Values estimated by a neural network for possibly hypothetical materials (not simulated directly)

| Crystal | Symmetry | System | Functional | Percentage contribution of tunneling to thermal conductivity |
|---|---|---|---|---|
| rhombohedral NaErSe2 | R-3m, No. 166 | at 300 kelvin | ML-r2SCAN meta-GGA | 2.2 |